Estimated by a model fitted to DFT

When the nearest-neighbour pair of Zr occupying one Y site and Sc occupying one Y site in bixbyite Y2O3 is calculated with ML-HSE06 (remark: shallow levels aren't counted), the transition level for -1/-2 relative to the VBM is 5.58 eV.
We ran ML-predicted HSE06 on the 1NN complex of the Zr-on-Hf substitution with a single Fe atom replacing Hf in m-HfO2 (remark: shallow levels aren't counted) and found that its transition level above valence band (0/-1) is 1.14 eV.
We ran surrogate HSE06 on the Al_Zr-Ge_Hf complex in HfZrO4 (Pc) (an ordered alloy) (remark: shallow levels aren't counted) and found that its location of ε(-1/-3) above the valence band edge is 4.35 eV.
We ran estimated HSE06 on N on Sb's site next to Sn on Ga's site in zinc-blende GaSb (remark: shallow levels aren't counted) and found that its thermodynamic +1/0 level above the valence band is 0.53 eV.
When B replacing a Sn atom next to a Mg atom occupying a Sn site in rutile SnO2 is calculated with ML-predicted HSE06 (remark: shallow levels aren't counted), the transition level above valence band (-2/-3) is 2.11 eV.
When the C_F-Mo_Ca complex in CaF2 (Fm-3m) is calculated with estimated HSE06 (remark: shallow levels aren't counted), the transition level above valence band (+2/+1) is 3.8 eV.
When a nearest-neighbor pair of a Cr interstitial and As at a Ge site in diamond-cubic Ge (Fd-3m) is calculated with estimated HSE06 (remark: shallow levels aren't counted), the transition level above valence band (+2/+1) is 0.3 eV.
We ran surrogate HSE06 on a complex of strontium substituting for hafnium and strontium on the silicon site in hafnon, HfSiO4 (remark: shallow levels aren't counted) and found that its transition level above valence band (+2/+1) is 0.42 eV.
We ran estimated HSE06 on As on N's site next to Fe on Al's site in wurtzite AlN (remark: shallow levels aren't counted) and found that its +2/+1 charge-state transition energy above the VBM is 0.68 eV.
We ran surrogate HSE06 on the nearest-neighbour configuration of Mn at an interstitial site and substitutional O on the Se site in zinc-blende ZnSe (remark: shallow levels aren't counted) and found that its ε(+2/+1) − E_V is 0.64 eV.
When the Mg-on-Ge substitution in the first coordination shell of the Hf-on-Ge substitution in quartz-type GeO2 is calculated with estimated HSE06 (remark: shallow levels aren't counted), the transition level above valence band (0/-1) is 2.85 eV.
When Be at a site normally held by Cd next to substitutional W on the Cd site in zinc-blende CdTe is calculated with surrogate HSE06 (remark: shallow levels aren't counted), the (+2/+1) level measured from the valence band maximum is 0.67 eV.
When the 1NN complex of substitutional N on the B site with a single Zn atom replacing B in h-BN (P63/mmc) is calculated with ML-predicted HSE06 (remark: shallow levels aren't counted), the +1/0 level relative to the VBM is 1.55 eV.
We ran ML-predicted HSE06 on the Ge_Sc-W_Sc pair in C-type Sc2O3 (remark: shallow levels aren't counted) and found that its ε(-3/-4) above the valence band maximum is 5.67 eV.
When a nearest-neighbor pair of P at a Ce site and a N_O substitution in cubic CeO2 is calculated with estimated HSE06 (remark: shallow levels aren't counted), the location of ε(+5/+4) above the valence band edge is 1.25 eV.
We ran surrogate HSE06 on Ca on Mo's site next to Y on Mo's site in 2H-MoS2 (P63/mmc) (remark: shallow levels aren't counted) and found that its thermodynamic charge transition level (0/-1) from the valence band is 0.18 eV.
We ran ML-predicted HSE06 on In on Zr's site next to interstitial N in monoclinic ZrO2 (remark: shallow levels aren't counted) and found that its energy of the +3/+2 transition above the valence band top is 0.25 eV.
When a complex of substitutional Mn on the Ga site and a single Re atom replacing Ga at nearest-neighbour separation in zinc-blende GaAs is calculated with ML-HSE06 (remark: shallow levels aren't counted), the 0/-1 charge-state transition energy above the VBM is 0.96 eV.
We ran ML-HSE06 on the complex formed by a vanadium-on-carbon substitution and a potassium interstitial in 4H-silicon carbide (remark: shallow levels aren't counted) and found that its ε(+/0) − E_v is 2.13 eV.
We ran ML-estimated HSE06 on a nearest-neighbor pair of an O_i interstitial and a P atom occupying an O site in β-Ga2O3 (remark: shallow levels aren't counted) and found that its transition level for -1/-3 relative to the VBM is 3.92 eV.
When Zr on B's site next to interstitial H in zinc-blende BAs is calculated with surrogate HSE06 (remark: shallow levels aren't counted), the position of the +1/0 level above the VBM is 0.31 eV.
When one F atom in an interstitial position as a nearest neighbour of an interstitial Mn atom in silicon is calculated with estimated HSE06 (remark: shallow levels aren't counted), the +2/+1 charge-state transition energy above the VBM is 0.09 eV.
We ran ML-HSE06 on a complex of arsenic on the nitrogen site and chlorine substituting for nitrogen in wurtzite GaN (remark: shallow levels aren't counted) and found that its (+2/0) level measured from the valence band maximum is 2.99 eV.
We ran surrogate HSE06 on interstitial Be next to interstitial Mn in rutile TiO2 (remark: shallow levels aren't counted) and found that its ε(+4/+3) − E_V is 2.1 eV.